LaCa2 in #119 | ML-DFT (r2SCAN) | lowest principal unscreened plasma frequency 1.38 eV
Sc11MnAs3P4 in #2 | ML-DFT (r2SCAN) | lowest principal unscreened plasma frequency 1.31 eV
Y3MgNiIr2Sn2 in #38 | ML-DFT (r2SCAN) | lowest principal unscreened plasma frequency 2.43 eV
Ga15Cu8Pd12Ru5 in #123 | ML-DFT (r2SCAN) | lowest principal unscreened plasma frequency 3.02 eV
Nb4Rh3Pt in #6 | ML-DFT (r2SCAN) | lowest principal unscreened plasma frequency 3.97 eV
Ba2Al12Zn3 in #12 | ML-DFT (r2SCAN) | lowest principal unscreened plasma frequency 3.91 eV
ScZn2Ga in #63 | ML-DFT (r2SCAN) | lowest principal unscreened plasma frequency 4.26 eV
Ni5Zr3 in #65 | ML-DFT (r2SCAN) | lowest principal unscreened plasma frequency 2.90 eV
Ti4CuZnC2 in #187 | ML-DFT (r2SCAN) | lowest principal unscreened plasma frequency 2.01 eV
ZrCoAl in #189 | ML-DFT (r2SCAN) | lowest principal unscreened plasma frequency 2.05 eV
Sn2CSb in #6 | ML-DFT (r2SCAN) | lowest principal unscreened plasma frequency 2.09 eV
Hf10Sc2Ta3N9 in #139 | ML-DFT (r2SCAN) | lowest principal unscreened plasma frequency 2.77 eV
Sc2CuSi in #11 | ML-DFT (r2SCAN) | lowest principal unscreened plasma frequency 2.17 eV
Os2Tc in #12 | ML-DFT (r2SCAN) | lowest principal unscreened plasma frequency 6.43 eV
Zr4TaN4 in #10 | ML-DFT (r2SCAN) | lowest principal unscreened plasma frequency 3.40 eV
RhGe4P4 in #1 | ML-DFT (r2SCAN) | lowest principal unscreened plasma frequency 2.55 eV
AgAl4Bi in R3m | ML-DFT (r2SCAN) | lowest principal unscreened plasma frequency 5.53 eV
SnPdAl in #194 | ML-DFT (r2SCAN) | lowest principal unscreened plasma frequency 5.47 eV
CoGe2Ir2Os2Pd in Immm | ML-DFT (r2SCAN) | lowest principal unscreened plasma frequency 2.95 eV
CaTh2N in #166 | ML-r2SCAN+rVV10 | lowest principal unscreened plasma frequency 2.15 eV
Cu2AgNi3Ga4 in P-4m2 | ML-DFT (r2SCAN) | lowest principal unscreened plasma frequency 5.91 eV
ordered Hf0.75Zr0.25Al2Pd6 in #164 | ML-DFT (r2SCAN) | lowest principal unscreened plasma frequency 2.69 eV
TaSi2W3Mo6 in Cmmm | ML-DFT (r2SCAN) | lowest principal unscreened plasma frequency 4.56 eV
YGa2Be3 in P6/mmm | ML-DFT (r2SCAN) | lowest principal unscreened plasma frequency 4.98 eV